# A fitted model's guesses for real and hypothetical materials

When Sc3HfAs4 (space group Pm-3m, cubic) is calculated with ML-r²SCAN, the shear modulus is 70 GPa.
We ran ML-PBEsol on a neutral S vacancy defect in Pu2HfGa2S8 (space group P-1, triclinic) (at the S-rich extreme) and found that its ΔEf is 2.56 eV.
We ran ML-r²SCAN on Mg5Ag12Al2 (space group C2/m, monoclinic) and found that its electron-phonon resistivity at 300 K is 9.1 uOhm cm.
We ran ML-r2SCAN with HSE06 band edges on Ti-site Nb in Ti3N4 (space group I-43d, cubic) (remark: further charges may be stable) and found that its E(+/0) - E_VBM is 1.33 eV.
We ran ML-r²SCAN on a PbZrO3(310) slab (space group I4/m, tetragonal) (from the bulk band edges) and found that its ionization potential is 5.75 eV.
We ran ML-r2SCAN+rVV10 on Rb4RaPu2RuI18 (space group C2/c, monoclinic) and found that its electron band mass is 9.1 m_e.
When an ordered ZnTe0.5Se0.5(110) slab (space group I-42d, tetragonal) is calculated with an ML model of the study of adsorption in HSE06+D4 (starting from r2SCAN+rVV10's structures), the O adsorption energy (HSE06+D4) is 2.02 eV.
We ran ML-r2SCAN+rVV10 with HSE06 band edges on cubic BP(110) with a cubic ZnSe(100) overlayer and found that its Ev(ZnSe) - Ev(BP) is -0.51 eV.
We ran ML-r²SCAN on the interchange of one Ta atom and one Co atom in Rh2TaCo (space group P21/m, monoclinic) (charge: 0) and found that its swap energy ΔE_swap for two nearby atoms is 0.90 eV.
We ran ML-r2SCAN+rVV10 on Y2O2Te(103) (I4/mmm) covered by hexagonal Nb4AlC3(0001) (remark: this method failed a lab check) and found that its work of separation W_sep is 1.90 J m-2.
We ran ML-r2SCAN+rVV10 with HSE06 band edges on CsCl-type TlCl(110) with a hexagonal ZnO(0001)A overlayer and found that its Ev(ZnO) - Ev(TlCl) is -0.72 eV.
We ran ML-r2SCAN with HSE06 band edges on the c-BN(001)–HfIr3 interface (remark: this method failed a lab check) and found that its barrier height ΦBn is 3.63 eV.
When the (110) surface of AcNi2As2 (space group I4/mmm) is calculated with ML-r²SCAN, the E_surf is 0.81 J m-2.
We ran ML-r²SCAN on Ni6Ir2Pd6PtW (space group P3m1, trigonal) and found that its predicted electronic band gap is 0.00 eV.
When a-Zr23.8Y8.3Hf7.6O30.1N30.1 is calculated with ML-r²SCAN (remark: a learned potential made the glass), the static dielectric constant ε0 is 26.5.
We ran ML-r2SCAN with HSE06 band edges on Zn-site Dy in Zn11Al14O32 (space group C2, monoclinic) (in the growth limit that most favours this defect) (remark: further charges may be stable) and found that its defect formation enthalpy with the Fermi energy at midgap is 0.73 eV.
We ran ML-r2SCAN+U on MgNiCeS6 (space group Pna21, orthorhombic) and found that its predicted electronic band gap is 0.45 eV.
When C4H6O2N4 (space group P321, trigonal) is calculated with ML-r2SCAN+rVV10, the predicted electronic band gap is 4.40 eV.
When Ag2MgSiSe3S (space group Cm) is calculated with ML-r²SCAN, the static dielectric constant ε0 is 8.7.
We ran ML-r²SCAN on Mg2Zr3O8 (space group I41/a, tetragonal) and found that its average lattice thermal conductivity κL at room temperature without isotope scattering (Boltzmann transport equation, r2SCAN) is 4.6 W/m-K.
When the GaAs(110)–TiP interface is calculated with ML-r2SCAN with HSE06 band edges (remark: this method failed a lab check), the barrier height ΦBn is 0.59 eV.
When a Ti8C3N2(10-11) slab (space group R-3m, rhombohedral) is calculated with ML-PBEsol, the electron work function is 3.94 eV.
We ran ML-HSE06 on amorphous As54Ga5Se23Te18 (remark: a learned potential made the glass) and found that its predicted electronic gap not counting tail states is 1.66 eV.
When Mo3MnC (space group P4/nmm, tetragonal) is calculated with ML-r2SCAN+rVV10, the bulk modulus B0 is 229 GPa.